# Approximate values from a learned model for known or invented materials (not calculations)

- Zr$_{3}$ZnC$_{4}$ (zirconium zinc carbide) (C2/c): ML-r2SCAN interband ε$_{2}$ averaged over 800–2500 nm 30
- Ti-Nb-Au compound TiNb$_{2}$Au$_{2}$ (P4/mbm): ML-r2SCAN reflectance at 633 nm 58 %
- HfVAs (Pmmn): ML-r2SCAN absorptive part of the interband relative permittivity at 0.75 eV 40
- Y$_{6}$PdCl$_{10}$ (yttrium palladium chloride) (P$\bar{1}$): ML-HSE06 predicted E$_{g}$^dir 1.0 eV
- Pb2MgAg4Ga3 (P-4m2): ML-r2SCAN solar absorptance α$_{s}$ (opaque) 25 %
- Bi$_{5}$Mn$_{2}$F$_{12}$ (bismuth manganese fluoride) (C2/m): ML-r2SCAN+U predicted band gap volume deformation potential 1.1 eV
- Mg$_{2}$ZnS$_{3}$ (magnesium zinc sulfide) (Fdd2): ML-r2SCAN maximum d$_{33}$ over all directions 5 pC/N
- Ti$_{8}$As$_{3}$Te$_{4}$Cu (R$\bar{3}$m): ML-r2SCAN DOS(E$_{F}$) 0.60 per eV per atom